These calculated values have been blurred a little, so none is exact.

Approximate HSE06 predicts the complex binding energy for Au_Si (q = 0) + vanadium_i (q = +1) -> (Au_Si-vanadium_i) (q = +1) (> 0 is attractive) for vanadium at an interstitial site complexed with a substitutional Au dopant in silicon to be 1.08 eV.
For a N monovacancy complexed with a B-on-Al substitution in aluminum nitride (remark: B_Al–v_N can rearrange into a lower defect), the approximate PBE0 complex binding energy for B_Al (q = 0) + V_N (q = +3) -> (B_Al-V_N) (q = +3) (> 0 is attractive) is about 2.44 eV.
Next is a Sc-on-Al substitution complexed with a Ge-on-Al substitution in aluminum nitride (remark: some electrons of Ge_Al–Sc_Al(-2) may be the host's own), where approximate HSE06 puts the complex binding energy for Fermi energy at the conduction band edge (> 0 is attractive) at about 0.10 eV.
If you need the complex binding energy for Cl_O (q = +1) + V_O (q = +1) -> (Cl_O-V_O) (q = +2) (> 0 is attractive) for an O monovacancy complexed with a Cl-on-O substitution in sapphire (alumina), approximate HSE06 gives about -0.5 eV.
Approximate r²SCAN predicts the complex binding energy for V_N (q = +1) + H_i (q = +1) -> (V_N-H_i) (q = +2) (> 0 is attractive) for H at an interstitial site complexed with a N monovacancy in disilicon dinitride oxide (Cmc21) (remark: v_N–H_i can rearrange into a lower defect; v_N can rearrange into a lower defect) to be 0.13 eV.
With the approximate HSE06 functional, the complex binding energy for N_O (q = +5) + V_O (q = +2) -> (N_O-V_O) (q = +7) (> 0 is attractive) for an O monovacancy complexed with a N-on-O substitution in polar orthorhombic hafnium oxide (Pca21) (remark: the host may rearrange around N_O–v_O(+7); N_O–v_O(+7) may not be converged; the host may rearrange around N_O(+5); N_O(+5) may not be converged; a level of N_O–v_O may be missing) works out to -1.19 eV.
[approximate PBE0] The complex binding energy for Mg_Hf (q = -2) + N_O (q = +4) -> (Mg_Hf-N_O) (q = +2) (> 0 is attractive) for Mg on Hf's site next to N on O's site in HfZrO4 (Pc, an ordered alloy) is about 3.5 eV.
The complex binding energy for Fermi energy at the valence band edge (> 0 is attractive) obtained with approximate HSE06 for a Ga monovacancy complexed with a Si-on-Ga substitution in gallium nitride is -0.10 eV.
As for Si on Ga's site next to interstitial H in beta-Ga2O3 (C2/m), the complex binding energy for Fermi level at the host's own trapped hole's level (> 0 is attractive) with approximate HSE06 comes out at -0.53 eV.
